Estimates, from a fitted model

# ML-estimated fundamental gap [eV]; ML-estimated bulk modulus K [GPa]; ML-estimated Debye temperature Θ_D [K]
Rb2NaScI6, 2.83, 13.2, 124
Sr10Hf2Al6NiO24, 4.54, 123, 484
Cs0.96YK0.04Te3O8, 3.45, 37.0, 237
CuS4N2O16, 2.93, 18.8, 276
Li5La3Ir2Cl2O10, 1.26, 78, 340
CsGdCaSe3, 3.16, 32.5, 197
Zn0.95S0.98Ga0.05P0.02, 3.41, 77, 346
Mg0.16Sr1.84H3Br, 3.21, 36.2, 311
Cs2KBiBr0.93I5.07, 2.06, 11.6, 109
Mg3Y(BO3)3, 6.86, 138, 660
NaLa3GeS7 (P63, no. 173), 2.85, 59, 286
Sn0.1Ge0.9Se, 1.08, 33.6, 213
K3La2Ga3Ru2O13, 1.58, 111, 418
Ca2Ni0.3Zn0.7TeO6, 4.01, 145, 468
RbInHAsS5, 2.55, 17.1, 189
Zn0.3Hg0.7Br2 (Cmc21, no. 36), 3.24, 13.6, 108
LiIn0.85Y0.15I4O12, 4.23, 32.1, 242
KAs0.3Sb2.7Te2O12, 3.81, 51, 298
Zn0.9Mn0.1Te, 2.29, 47.9, 211
K6BaTe4, 2.76, 17.0, 158
BaSmYO4, 4.91, 116, 396
Ca0.97Ba0.03O, 6.71, 110, 613
Si0.92P0.08C, 2.74, 211, 1064
K0.5LaAg0.5S2, 2.54, 48.1, 243
TiKAgS3, 1.20, 36.9, 231
BaCdGeSe4, 2.55, 30.3, 186
Pb0.79Sn0.21Se, 0.05, 52, 177
Zn2.99Cd0.01Cu6Sn3Se4S8, 1.36, 67, 282
Ba2.1Sr0.9AlP3, 1.26, 42.3, 260
La0.94Y0.06F3, 8.64, 96, 356
Al2GeNa2Se6, 2.75, 22.3, 195
Sn0.98In0.02Se2, 1.15, 32.3, 179